Surrogate-model predictions

| Formula | Symmetry | System | Method | Remark | Result |
|---|---|---|---|---|---|
| 4H-SiC | P63mc | Mg-on-C substitution directly beside O at an interstitial site | surrogate HSE06 | - | binding energy (positive if they attract) (Mg_C(-1) + O_i(0) → Mg_C–O_i(-1)) 1.53 eV |
| α-GaN | - | Sr_Ga-Co_i complex | surrogate HSE06 | - | binding energy when E_F lies at the conduction band's bottom 0.76 eV |
| m-ZrO2 | - | substitutional Al on the Zr sublattice next to a vacant Zr site | ML-predicted HSE06 | shallow levels aren't counted | E(-1/-3) − E_VBM 2.06 eV |
| polar orthorhombic HfO2 | - | nearest-neighbour configuration of the Mg_Hf substitutional defect and the K_i defect | ML-predicted HSE06 | - | binding energy at E_F = mid-gap 1.07 eV |
| theta-Al2O3 | - | P on O's site next to Si on O's site | estimated HSE06 | - | binding energy evaluated at the conduction band's bottom -0.09 eV |
| silicon | - | Ni_i defect with Pd occupying one Si site as its nearest neighbour | ML-HSE06 | shallow levels aren't counted | location of ε(+1/0) above the valence band edge 0.27 eV |